In place of calculations or measurements, all entries below give a machine-learned model's estimate of what the named method would yield. Some random noise has been added.

Method: surrogate DFT (r2SCAN); property: dopant segregation energy; structure: a single zirconium interstitial at the plane of contact between a-Nb0.9Ti0.1O2.45 and SiGe(100) (remark: an idealized interface; a learned potential made the glass); value: -1.61 eV.
Estimated segregation energy (dopant energy at the best interface site minus that inside the semiconductor) for the tantalum interstitial placed at the TaNi2 (relaxed from COD 1522278)-on-Si(111) interface (remark: an idealized interface) (surrogate DFT (r2SCAN)): -2.08 eV.
For the selenium-on-Si substitution at an interface site in the a-Ta0.9Nb0.1O2.5/Si(100) stack (remark: an idealized interface; a learned potential made the glass), the segregation energy (minimum dopant energy over interface sites minus its energy within the semiconductor) expected from surrogate DFT (r2SCAN) is about -1.6 eV.
Our surrogate hybrid DFT (HSE06) estimate of the cluster binding energy (isolated neutral vacancy and dopants minus the neutral cluster) for the B2Al2V complex in α-germanium is 0.9 eV.
For Cd(0001) deposited over oxygen impurities at 6.0e14 cm⁻² on YF3(010) (remark: not checked against measurements), the relaxed work of separation expected from surrogate DFT (r2SCAN) is about 0.5 J m⁻².
Within surrogate hybrid DFT (HSE06), the E_bind (energy released on pairing) for neutral defects for a vacancy of Ti next to interstitial Co in rutile TiO2 (P42/mnm) comes to about 6.72 eV.
The surrogate DFT (r2SCAN) result for the segregation energy (negative when the best interface site is more stable than a site inside the semiconductor) of the CoSi2 (fluorite type)/Si(110) heterointerface hosting beryllium occupying one Si site (remark: an idealized interface) is about -1.8 eV.
According to surrogate hybrid DFT (HSE06), the binding energy of the complex (positive = bound) for neutral defects for a pair made of substitutional phosphorus on the oxygen site and an interstitial zinc atom in cubic Cu2O (No. 224) equals about 2.02 eV.
